Rough figures, taken from calculations and perturbed at random.

Note that the approximate r2SCAN partition energy (inside Si less inside Si0.75Ge0.25) for Te_Ge or Te_Si at the interface between Si and the Si0.75Ge0.25(001) substrate (1.66×10¹⁴/cm²) (remark: the alloy is an ordered stand-in) is -0.13 eV.
Result for Ge hopping between interstitial positions in tin monoxide (P4/nmm, no. 129, tetragonal, neutral), approximate r2SCAN level, migration barrier (within the (0 0 1) plane): 1.0 eV.
At the approximate r2SCAN level, the lowest energy found relative to the nearest pair (charge -1, 3.85 Å apart) for Bi on Si's site next to Zn on Si's site in diamond cubic Si (Fd-3m) is 0.67 eV.
The approximate r2SCAN+rVV10 with HSE06 band edges functional places the conduction offset (film less substrate) for orthorhombic Si2N2O(010)/tetragonal Ba2SnO4(001) at 2.69 eV.
The approximate HSE06 transition level above valence band (-1/-2) for the V_Al-Zr_Al associate in 2H-aluminum nitride is about 2.7 eV.
We consider Mg_Ge or Mg_Si at the Si0.5Ge0.5/Si(110) interface (1.19×10¹⁴/cm²) (remark: another sort of site lies lower; the alloy is an ordered stand-in), for which the approximate HSE06 energy relative to the main interface site (in place of Ge, in the interior of Si0.5Ge0.5) is about 0.04 eV.
Within approximate r2SCAN, the partition energy (inside Si0.5Ge0.5 less inside Si) for As_Ge or As_Si at the Si0.5Ge0.5/Si(001) interface (1.69×10¹⁴/cm²) (remark: the alloy is an ordered stand-in) comes to 0.10 eV.
The approximate r2SCAN lowest energy found relative to the nearest pair (charge -2, 4.52 Å apart) for the V_Ti-V_O associate in rutile titanium dioxide (remark: sensitive to the host's soft mode) is about 0.8 eV.
Next is monolayer WSSe (Se side down) on Sn(100) (remark: this method failed a lab check: a barrier's change between two contacts, against spectra), where approximate r2SCAN+rVV10 with HSE06 band edges puts the electron barrier at 0.52 eV.
The approximate r2SCAN prediction for the segregation energy at the deepest site of Sb in Mo at 400 K is -1.25 eV.
Using approximate HSE06 (VASP, unrelaxed), we find that the shift of the electron barrier for the Ga-for-Si substitution in layer 2 of wide a-Ti0.50(Si,Ge)0.50/Si0.5Ge0.5 interface sample 6 (site 3, NN: 2 Ge + 2 Si) is about 0.41 eV.
Turning to tetragonal Nb3Si2(100)/cubic GaN(110) (remark: this method failed a lab check: work of separation), the approximate r2SCAN+rVV10 work of separation amounts to 2.73 J/m².
Entry for In_Ge or In_Si at the Si0.5Ge0.5/Si(110) interface (1.19×10¹⁴/cm²) (remark: the alloy is an ordered stand-in): approximate HSE06 segregation energy (from the interior of Si) = about -0.23 eV.
Q: What is the approximate PBE0 transition level above valence band (+3/+2) for the Zn_Ga-N_O associate in IGZO (P2/m, no. 10, ordered alloy phase) (remark: N_O–Zn_Ga(+3) may not be converged; the host may rearrange around N_O–Zn_Ga(+2))? A: 1.47 eV.
With approximate r2SCAN+rVV10 with HSE06 band edges, the conduction offset (film less substrate) for Ia-3d Y3Al5O12(100) on Fm-3m CaSe(100) is about 0.17 eV.
With exchange and correlation described by approximate PBE0, the transition level above valence band (0/-2) for the Y_Hf-Sc_Hf associate in o-hafnium oxide (Pca21, no. 29) (remark: the host may rearrange around Sc_Hf–Y_Hf(0)) is 1.2 eV.
